the crystalline ScZr/a-HfO2 interface was studied in ML-r²SCAN (remark: a learned potential made the glass), where its rigid work of separation equals 4.20 J/m^2. Ti3Re on amorphous Al2O3 was studied in ML-r²SCAN (remark: a learned potential made the glass), where its rigid work of separation equals 3.58 J/m^2.